Machine-learning estimates, not calculations

We ran ML-predicted r2SCAN+rVV10 on NbAu₂(11-20)/Ni₃N(0001) and found that its ideal work of separation is 4.2 J m⁻².

When Mo₃Si(100)/Ca₂V₂O₇(100) is calculated with ML-predicted r2SCAN+rVV10 (remark: this method failed a lab check: work of separation), the ideal work of separation is 1.68 J m⁻².

We ran ML-predicted r2SCAN+rVV10 on Ir(111) deposited on orthorhombic perovskite-type LaInO₃(001) (remark: this method failed a lab check: a work of adhesion's change between two substrates) and found that its ideal work of separation is 1.89 J m⁻².

We ran ML-predicted r2SCAN+rVV10 on NbIr(100)/KInTe₂(211) (remark: this method failed a lab check: work of separation) and found that its ideal work of separation is 2.12 J m⁻².

We ran ML-predicted r2SCAN+rVV10 on P-31m Ta2N(10-10) on Pnma SrCaSi(001) (remark: this method failed a lab check: work of separation) and found that its ideal work of separation is 1.97 J m⁻².

We ran ML-predicted r2SCAN+rVV10 on I4/mmm Y2BiO2(101) on P4/nmm ZrSiSe(001) and found that its ideal work of separation is 0.79 J m⁻².

When Tl(0001) deposited on ilmenite-type MgTiO₃(0001) is calculated with ML-predicted r2SCAN+rVV10 (remark: this method failed a lab check: a work of adhesion's change between two substrates), the ideal work of separation is 0.67 J m⁻².

We ran ML-predicted r2SCAN+rVV10 on P63/mmc MnBi(10-10) on Fm-3m Rh(111) and found that its ideal work of separation is 2.88 J m⁻².

When P6/mmm ThNi2(10-10) on Imm2 Cu2GeTe3(101) is calculated with ML-predicted r2SCAN+rVV10, the ideal work of separation is 2.69 J m⁻².

We ran ML-predicted r2SCAN+rVV10 on TiAl₃(101)/TiW(100) [bcc (100)] and found that its ideal work of separation is 3.72 J m⁻².

We ran ML-predicted r2SCAN+rVV10 on Ni₃Se₂(01-12)/RbHoSe₂(10-14) (remark: this method failed a lab check: work of separation) and found that its ideal work of separation is 0.42 J m⁻².

We ran ML-predicted r2SCAN+rVV10 on SrMg₂N₂(10-11)/tetragonal ZrO₂(100) and found that its ideal work of separation is 1.81 J m⁻².